Predictions of a model fitted to DFT (not simulated directly).

crystal & space group & method & resistivity ρ at 300 K [μΩ·cm] \\
\hline
ScMgCu2 & P4/mmm, #123 & ML-DFT (r2SCAN) & 12.2 \\
YHf2ZrMn2Si3Ru3 & Cmm2 & ML-DFT (r2SCAN) & 99 \\
Zr3MoN5 & Pnma, #62 & ML-DFT (r2SCAN) & 120 \\
Al2V4C5 & C2/m & ML-DFT (r2SCAN) & 55 \\
Y6GeSi2Se3 & C2/m, #12 & ML-DFT (r2SCAN) & 34.8 \\
TmHf3Al8 & Pmma & ML-DFT (r2SCAN) & 24.6 \\
TiMoBi & Cmcm, #63 & ML-DFT (r2SCAN) & 42.0 \\
RuNbO5 & P4/nmm, #129 & ML-DFT (PBEsol) & 42.9 \\
Nb2CrC2 & C2/m, #12 & ML-DFT (r2SCAN) & 41.7 \\
Sr6Pd13Zn4 & Im-3m, #229 & ML-DFT (r2SCAN) & 17.2 \\
chromium antimonide & P6_3/mmc, #194 & ML-DFT (PBEsol) & 37.0 \\
Fe2CoAg2IrPd3Pt3 & Cm, #8 & ML-DFT (PBEsol) & 16.9 \\